Values estimated by a neural network for materials that may not exist (not calculations):

rhombohedral Sr4In10Ga3CuIr2 [R-3m, #166]
functional: ML-r2SCAN meta-GGA
plasma frequency: 3.22 eV

tetragonal Tm6Mg3Fe3Ge7 [P4/mbm, #127]
functional: ML-r2SCAN meta-GGA
plasma frequency: 1.49 eV

KVN2 [Fd-3m], (331) surface
functional: ML-r2SCAN meta-GGA
surface energy: 1.35 J/m2

triclinic Ba3Nb2O2(SbO4)4 [P-1, #2]
functional: ML-r2SCAN meta-GGA
remark: without LO-TO splitting
highest zone-center phonon frequency: 863 cm-1

(1 0 0) monoclinic Zr6Ti2Al3Pt3Au2 surface [C2/m, #12]
functional: ML-r2SCAN meta-GGA
surface energy: 1.91 J/m2

rhombohedral ScAl4As5 [R3m, #160], V_{As}^0, As-rich
functional: ML-r2SCAN meta-GGA
formation energy: 3.72 eV

BiGaO3/BaTiO3 on CaTiO3(001)
functional: an ML model of a dielectric-dependent hybrid + SOC
remark: this method failed a lab check
electron barrier from the first layer into the second: -0.85 eV

(0 0 1) orthorhombic CaMgCdTe3 surface [Cmcm, #63]
functional: ML-r2SCAN meta-GGA
ionization energy: 5.53 eV

orthorhombic BaSrNdAlSe5 [Fmmm, #69]
functional: ML-r2SCAN meta-GGA
electronic permittivity: 6.08

cubic NbN(100) grown on cubic CaF2(111)
functional: ML-r²SCAN+rVV10
remark: this method failed a lab check
work of separation: 0.71 J/m²

a-Si0.7Zr0.3O0.69N0.88
functional: ML-r2SCAN meta-GGA
remark: a learned potential made the glass
static dielectric constant: 11.9

cubic Tl2UI6 [Fm-3m, #225]
functional: ML-r²SCAN+U
formation energy: -0.98 eV/atom